Estimated by a model fitted to DFT

Compound	Method	Work of separation [J/m²]
silicon(100) on an aluminum arsenide (110) substrate	ML-predicted r2SCAN+rVV10	1.6
P42/mnm TaO2(101) on Pnma Cr3C(010)	ML-predicted r2SCAN+rVV10	3.2